We used a machine-learned model to estimate what the named method would give for every value below; these are not calculations or measurements. Some random noise has been added.

What does ML-HSE06 give for the defect-defect binding energy of 4H-SiC with the As-on-C substitution sitting right next to Cl at a site normally held by C (remark: all defects neutral)? 0.5 eV.
Result for the nearest-neighbour pair of the Ga monovacancy and substitutional Y on the In site in InGaAs2, ML-HSE06 level, pair binding energy (neutral charge states, negative if unbound): about 0.3 eV.
For the 1NN complex of the F_i defect with H on the O sublattice in litharge-type SnO, the ML-HSE06 binding energy (separated minus paired, all defects neutral) is about 1.62 eV.
ML-HSE06 | interstitial B in the first coordination shell of the Mn interstitial in GaN (P63mc) | association energy (energy released on pairing, with all species neutral) | 1.94 eV
According to ML-HSE06, the pair binding energy for one W atom in an interstitial position as a nearest neighbour of one Ca atom in place of a host Zr atom in Hf0.5Zr0.5O2 in hafnia's polar orthorhombic form, with Hf and Zr in alternate (001) planes (remark: all defects neutral) equals 6.0 eV.
The ML-HSE06 data give the neutral complex binding energy for Sr at a site normally held by In with interstitial Pd as its nearest neighbour in InP as 1.5 eV.
The predicted pair binding energy (energy of the isolated neutral defects minus that of the neutral pair) for the nearest-neighbour configuration of one Be atom in place of a host Ga atom and a single Mo atom replacing Ga in GaSb (F-43m), using ML-HSE06, is about 0.6 eV.
What does ML-HSE06 give for the pair stabilization energy (energy saved by combining two neutral defects into a neutral complex) of the O vacancy next to substitutional Ga on the Hf site in hafnon, HfSiO4? 4.51 eV.
For a system consisting of a defect pair in zinc-blende ZnS with an extra Cr atom between lattice sites next to the Cl-on-S substitution, the ML-HSE06 neutral-pair binding energy is about 1.0 eV.
For a complex of P at a site normally held by N and a single Sc interstitial at nearest-neighbour separation in BN (P63/mmc), ML-HSE06 gives the pairing energy (isolated neutral defects minus neutral pair, positive if bound) as about 1.12 eV.
Turning to the Si-on-Hf substitution and the Te_O substitutional defect on neighbouring sites in Hf0.5Zr0.5O2 in hafnia's polar orthorhombic form, with Hf and Zr in alternate (001) planes, the ML-HSE06 pairing energy (isolated neutral defects minus neutral pair, positive if bound) amounts to 2.4 eV.
